Neural-network predictions for materials that may not exist:

## Li5NaS3 in Imm2, #44
ML-r2SCAN+rVV10 results
electron effective mass m*: 0.51 m_0

## TiLi8O6 in R-3, #148
ML-r²SCAN results
electron effective mass m*: 7.3 m_0